Ti4Ru5Sb2 (space group P-3m1) by ML-DFT (r2SCAN) -> lightness (L*) 79.8